Estimates, from a fitted model

Table. ML-estimated band gap [eV].
Pb₀.₃₃Sr₀.₆₇S (space group Fm-3m) is 2.13
Ga₃Br₈ is 4.36
K3La(AsS4)2 is 2.42
Ge₀.₁₉Pb₀.₈₁Se is 0.29
NaNd0.15In0.85I4O12 is 4.19
TeBi₂PbO₃ is 0.97
Cs₁₀Co₉Te₂Se₁₂ is 1.12
Ba₃Sn₂TiO₉ (space group P-3m1) is 3.58
barium ozonide is 1.82
CuSbPbS₀.₅Se₂.₅ is 0.90
In₂NiO₄ (space group P4/ncc) is 2.54
VGa(SO₄)₂ is 2.77
CsVFeAs₂ is 0.25
Ba1.684Sr0.08H2.529I is 3.07
Cu(SH)₂ is 2.29
Cs₂Gd₆Sn₂Hg₃S₁₇ is 2.41